Predictions of a model fitted to DFT for known or invented materials (not first-principles results)

- ZnIn2TeSe3 (P1), La on In's site, in the growth that favours it most: ML-r2SCAN+rVV10 with HSE06 band edges (remark: further charges may be stable) formation energy with Fermi level in mid gap 1.66 eV
- SrCuTeF (P4/nmm), Th on Sr's site, in the growth that favours it most: ML-r2SCAN with HSE06 band edges (remark: further charges may be stable) formation energy with Fermi level in mid gap 2.37 eV
- Rb2BaSnTe4 (P2_12_12_1, orthorhombic), Rb_Ba, in the growth that favours it most: ML-r2SCAN+rVV10 with HSE06 band edges (remark: further charges may be stable) formation energy with Fermi level in mid gap 0.12 eV
- SnO2 (P21/c), Sc on Sn's site, in the growth that favours it most: ML-r2SCAN with HSE06 band edges (remark: further charges may be stable) formation energy with Fermi level in mid gap 1.48 eV
- CaGa2Se4 (Fddd, orthorhombic), H_i, in the growth that favours it most: ML-r2SCAN with HSE06 band edges (remark: further charges may be stable) formation energy with Fermi level in mid gap 1.90 eV
- Cd4BeS5 (I-4), P on S's site, in the growth that favours it most: ML-r2SCAN with HSE06 band edges (remark: further charges may be stable) formation energy with Fermi level in mid gap 1.18 eV
- C4H5O4NS (P-1, triclinic), H_i, in the growth that favours it most: ML-r2SCAN with HSE06 band edges (remark: further charges may be stable) formation energy with Fermi level in mid gap 1.32 eV
- K2NaBAs2 (Cmce), Na on B's site, in the growth that favours it most: ML-r2SCAN+rVV10 with HSE06 band edges (remark: further charges may be stable) formation energy with Fermi level in mid gap 1.23 eV
- HgS (P3_221, trigonal), Mg_i: an ML model of the study of a defect (r2SCAN+rVV10, against HSE06's band edges) (remark: further charges may be stable) defect's formation energy in mid-gap, under the growth that favours it 1.59 eV
- ordered Hg0.75Cd0.25S (I-42m, tetragonal), V_Cd, in the growth that favours it most: ML-r2SCAN+rVV10 with HSE06 band edges (remark: further charges may be stable) formation energy with Fermi level in mid gap 1.50 eV
- HgBe2Te3 (Cc, monoclinic), H_i: an ML model of the study of a defect (r2SCAN+rVV10, against HSE06's band edges) (remark: further charges may be stable) defect's formation energy in mid-gap, under the growth that favours it 1.71 eV
- TiSnO4 (R3, rhombohedral), Ta_Sn, in the growth that favours it most: ML-r2SCAN with HSE06 band edges (remark: further charges may be stable) formation energy with Fermi level in mid gap -1.06 eV
- BiSbO4 (Pnna, orthorhombic), Hf_Sb: an ML model of the study of a defect (r2SCAN, against HSE06's band edges) (remark: further charges may be stable) defect's formation energy in mid-gap, under the growth that favours it 0.57 eV
- CuAlS2 (I-42d, tetragonal), Mg_Cu, in the growth that favours it most: ML-r2SCAN with HSE06 band edges (remark: further charges may be stable) formation energy with Fermi level in mid gap 0.80 eV
- Na3Ga(PO4)2 (P-1, triclinic), Li_i: an ML model of the study of a defect (r2SCAN, against HSE06's band edges) (remark: further charges may be stable) defect's formation energy in mid-gap, under the growth that favours it 0.27 eV
- ordered Rb1.5K0.5CuP (Pm, monoclinic), P_K, in the growth that favours it most: ML-r2SCAN+rVV10 with HSE06 band edges (remark: further charges may be stable) formation energy with Fermi level in mid gap 1.91 eV